Predictions of a model fitted to DFT for possibly hypothetical materials.

ML-r2SCAN+rVV10 with HSE06 band edges run on tetragonal tantalum tetratelluride (100)/cubic rubidium hexachloroplatinate (111) contact (remark: this method failed a lab check) finished: p-type barrier height = 2.32 eV
ML-r2SCAN run on Au4Ca3Sb2 in C2/m, #12 finished: imaginary part of the dielectric constant due to interband transitions at 1.25 eV = 10.0
ML-r2SCAN run on Y2IrAgN in P4/mmm finished: volume per atom = 18.6 A^3/atom
ML-r2SCAN + spin-orbit coupling run on O12Pb4Ti3Zr in I4mm, #107 finished: valence-band spin splitting Δv = 14.80 meV
ML-r2SCAN+U run on MnO8P2Zn in P2_1/m, #11, at T = 300 K finished: frequency at 90% cumulative lattice thermal conductivity = 198 cm⁻¹
ML-r2SCAN+rVV10 and r2SCAN run on BiMgP2Se6 in R3 finished: polaron binding energy E_pol (electron) = 17 meV
ML-r2SCAN+rVV10 run on B8FH6OP in P2_1, #4 finished: minimum lattice thermal conductivity = 0.95 W/m·K
ML-r2SCAN run on OOsPSr in P4/nmm, #129 finished: min. plasma freq. = 0.40 eV
ML-r2SCAN+U shifted to the HSE06 gap run on CaMg14MnO16 in Pmma, #51 finished: reciprocal dispersive power = 56.2
ML-r2SCAN run on Cu4MgTiZn2 in P4/mmm, #123 finished: ε1 at 633 nm = -0.7
ML-r2SCAN run on B4CuFe2O10 in P2_1/c, #14, at T = 300 K finished: median mean free path of heat-carrying phonons = 65 nm
ML-r2SCAN run on Cu3Ir2Pd9V2 in F-43m, #216 finished: P-wave velocity VP = 5.03 km s⁻¹